Values estimated by a neural network (not simulated directly):

| compound | space group | case | theory | remark | result |
|---|---|---|---|---|---|
| Pd8Bi2Sc | C2/m | (10-1) surface | an ML model of the study of adsorption in HSE06+D4 (starting from r²SCAN's structures) | - | H adsorption energy (HSE06+D4) -0.54 eV |
| interface between crystalline Ta₃ScN₄ and amorphous Al₂O₃, with 4.5 O/nm² at the interface | - | - | ML-r2SCAN | a learned potential made the glass | unrelaxed W_sep 4.26 J m-2 |
| Ba10Sr2Ca10La15Mg3 | Cmmm | - | ML-r2SCAN | - | formation enthalpy 0.01 eV/atom |
| Co₂GaSb₃ | Cc | - | ML-r²SCAN+rVV10 | - | estimated band gap 0.00 eV |